Estimates, from a fitted model

Columns: ML-estimated band gap [eV]; ML-estimated thermal conductivity [W/m·K]; ML-estimated enthalpy of formation [eV/atom]; ML-estimated melting point [K]
Sr4V2(Si2O7)3, 3.24, 2.12, -3.1, 1600
Lu2ZnS4, 2.75, 3.17, -1.9, 1800
Ba(ScSe2)2, 1.74, 1.54, -2.1, 1700
Cu3NbS3.44Se0.56, 2.45, 2.82, -0.69, 1400
KAgC2O2N2, 3.99, 1.22, -0.60, 550
Te0.8S0.2O3, 3.03, 8.0, -1.1, 920
Dy2Ti2Se2O5, 1.15, 2.43, -3.1, 1900
GaSe0.21Te0.79, 1.54, 4.94, -0.59, 1100